Estimated by a model fitted to DFT

monoclinic HfO$_{2}$, K-In pair (K$_{i}$–In$_{Hf}$) by surrogate HSE -> binding energy of the complex (energy released on pairing) for In$_{Hf}$[1-] + K$_{i}$[1+] -> (In$_{Hf}$-K$_{i}$)[0] 0.54 eV
4H-CSi (space group P6$_{3}$mc), S-Bi pair (S$_{C}$–Bi$_{C}$) by ML-HSE -> binding energy of the complex (energy released on pairing) for Bi$_{C}$[1+] + S$_{C}$[2+] -> (Bi$_{C}$-S$_{C}$)[3+] -0.76 eV